Predictions of a model fitted to DFT for real and hypothetical materials (not simulated directly):

Ag1 Pu1 S3 Tl1 (space group Cmcm) by ML-DFT (r2SCAN) -> bulk modulus 34.8 GPa
Bi1 Fe1 Ir1 Ru1 (space group P4/nmm), (112)-oriented surface by ML-DFT (r2SCAN) -> specific surface energy 0.90 J/m^2